Estimated by a model fitted to DFT

{"formula": "2H-MoS2", "sg": "P63/mmc", "case": "Li occupying one Mo site paired with the C-on-S substitution at nearest-neighbour distance", "xc": "estimated HSE06", "binding energy (positive if they attract) (C_S(0) + Li_Mo(0) → C_S–Li_Mo(0)) [eV]": 1.79}
{"formula": "baddeleyite-type HfO2", "case": "1NN complex of the Li-on-Hf substitution with the Cu_i defect", "xc": "ML-predicted HSE06", "neutral complex dissociation energy [eV]": 7.24}
{"formula": "crystalline InGaZnO4, with Ga and Zn ordered in rows", "case": "complex of one Be atom in place of a host Zn atom and Lu at a site normally held by In at nearest-neighbour separation", "xc": "ML-estimated HSE06", "binding energy (positive if they attract) (Fermi level at the conduction band's bottom) [eV]": 0.07}
{"formula": "sinoite (Si2N2O)", "case": "Be_Si substitution next to Na replacing a Si atom", "xc": "ML-predicted HSE06", "remark": "shallow levels aren't counted", "ε(-4/-5) − E_V [eV]": 4.19}
{"formula": "zinc-blende InP", "case": "interstitial Cr atoms with charge +2", "xc": "estimated HSE06", "diffusion barrier [eV]": 1.04}
{"formula": "HfSiO4", "sg": "I41/amd", "case": "N on interstitial sites with charge +1, zircon-type", "xc": "ML-HSE06", "kinetic barrier to long-range diffusion [eV]": 2.18}
{"formula": "bixbyite In2O3", "case": "Na_In-Sn_In pair", "xc": "ML-predicted HSE06", "binding energy (positive if they attract) (Fermi level at the conduction band's bottom) [eV]": 0.89}
{"formula": "wurtzite ZnO", "case": "single B atom replacing Zn as a nearest neighbour of Ti substituting for Zn", "xc": "ML-predicted HSE06", "remark": "shallow levels aren't counted", "location of ε(+3/+2) above the valence band edge [eV]": 1.95}
{"formula": "rhombohedral LaAlO3", "case": "tungsten on the lanthanum site paired with an extra, interstitial fluorine atom", "xc": "ML-predicted HSE06", "binding energy (Fermi level at the conduction band's bottom) [eV]": 0.24}
{"formula": "zinc-blende SiGe", "sg": "F-43m", "case": "nearest-neighbor pair of an extra, interstitial sodium atom and substitutional antimony on the silicon sublattice, an ordered alloy", "xc": "surrogate HSE06", "binding energy with pair and constituents neutral [eV]": 0.1}
{"formula": "GaSb", "sg": "F-43m", "case": "C migration by the interstitial mechanism, zinc-blende, charge -2", "xc": "ML-HSE06", "migration barrier [eV]": 0.8}
{"formula": "α-Al2O3", "sg": "R-3c", "case": "N on O's site next to Na on Al's site", "xc": "estimated HSE06", "remark": "shallow levels aren't counted", "position of the +4/+3 level above the VBM [eV]": 0.67}